Surrogate-model predictions for real and hypothetical materials

| crystal | symmetry | system | method | remark | formation energy E$_{f}$ of the defect with charge -1 for a Fermi level at the top of the valence band [eV] |
|---|---|---|---|---|---|
| MoLaO$_{4}$Br | P$\bar{1}$, No. 2 | lanthanum vacancy (V$_{\mathrm{La}}$), in the growth that favours it most | ML-r2SCAN with HSE06 band edges | further charges may be stable | 6.21 |
| VNbCu$_{6}$Te$_{8}$ | P$\bar{4}$2m, No. 111 | fluorine incorporated on the tellurium sublattice (F$_{\mathrm{Te}}$), in the growth that favours it most | ML-r2SCAN+rVV10 with HSE06 band edges | further charges may be stable | 3.30 |
| GeSeS | Cmmm, No. 65 | indium incorporated on the germanium sublattice (In$_{\mathrm{Ge}}$), in the growth that favours it most | ML-r2SCAN+rVV10 with HSE06 band edges | further charges may be stable | 1.89 |
| GeSe2 | P21/c | Ge on Se's site, in the growth that favours it most | ML-r2SCAN+rVV10 with HSE06 band edges | further charges may be stable | 2.95 |
| AlAgTeSe | I2$_{1}$2$_{1}$2$_{1}$, No. 24 | strontium incorporated on the silver sublattice (Sr$_{\mathrm{Ag}}$), in the growth that favours it most | ML-r2SCAN+rVV10 with HSE06 band edges | further charges may be stable | 4.78 |
| ordered Sc$_{0.5}$Ga$_{0.5}$N | Pmc2$_{1}$, No. 26 | hydrogen interstitial defect (H$_{\mathrm{i}}$), in the growth that favours it most | ML-r2SCAN with HSE06 band edges | further charges may be stable | 4.18 |
| Zn$_{2}$CdMgSe$_{4}$ | I$\bar{4}$2m, No. 121 | nickel incorporated on the magnesium sublattice (Ni$_{\mathrm{Mg}}$), in the growth that favours it most | ML-r2SCAN+rVV10 with HSE06 band edges | further charges may be stable | 2.51 |
| A-type Dy2O3 | - | dysprosium-site iron, in the growth regime where the defect forms most readily | ML-r2SCAN with HSE06 band edges | further charges may be stable | 4.42 |
| Bi2Ge3O9 | P63/m | interstitial H, in the growth that favours it most | ML-r2SCAN with HSE06 band edges | further charges may be stable | 4.78 |
| ZnSnP$_{2}$ (zinc tin diphosphide) | I$\bar{4}$2d, No. 122 | cobalt incorporated on the zinc sublattice (Co$_{\mathrm{Zn}}$), in the growth that favours it most | ML-r2SCAN with HSE06 band edges | further charges may be stable | 2.41 |
| MoTe$_{2}$ (molybdenum(IV) telluride) | P6$_{3}$/mmc, No. 194 | niobium incorporated on the molybdenum sublattice (Nb$_{\mathrm{Mo}}$), in the growth that favours it most | ML-r2SCAN+rVV10 with HSE06 band edges | further charges may be stable | 0.52 |
| In$_{5}$Ba$_{2}$P$_{5}$ | Pnma, No. 62 | carbon incorporated on the phosphorus sublattice (C$_{\mathrm{P}}$), in the growth that favours it most | ML-r2SCAN+rVV10 with HSE06 band edges | further charges may be stable | 2.74 |